Estimates from a network trained on simulations for real and hypothetical materials.

Calculations on BaSrAu2Si2 (P-3m1, No. 164) with ML-r2SCAN yield a mean ε2 over 800–2500 nm (interband only, no Drude term) of 19.2.